Estimates, from a fitted model

Each compound, then its ML-estimated elastic stiffness constant C44 [gigapascals]
Ti₀.₉₄Ge₀.₀₆Se₂ | 14.0
Ba₄Te₃Pd₂F₃₀ | 15.4
In₂AsO₄ | 26.0
CaTlF₃ | 22.4
Fe2.97Ni0.33Ge | 67
Cu2.9492Al0.9088Au0.1392Hg0.0028 | 73
Cs₂TcBr₆ | 7.1
Na3In5Si6 | 21.1
CrGe₂ | 82
PbMg₀.₈₆Nb₀.₁₄O₃ | 65
KBr₀.₆₉Cl₀.₃₁ | 5.7
In₀.₅₆₆₄Sn₀.₁₄₁₆Pd₀.₈₀₈Au₀.₄₈₄ | 37.4
CaTa₂Ni₃O₉ | 90
Pb₃CdNb₂O₉ | 48.1
Ti₀.₉₅Ir₀.₀₅ | 49.2
C₃N | 8.5
Zn₂Si | 53
Mo₅SnB₂ | 140
AuGa₃Ni₃ | 46.3
Ni₀.₉₂Al₀.₀₈ | 121
CsTb2HO4 | 30.7
Mn2.43Fe0.4465Ni0.0235Ca0.12Al1.98Si3O12 | 97
Tb₀.₀₃Y₀.₉₇ | 24.4
TiInV | 58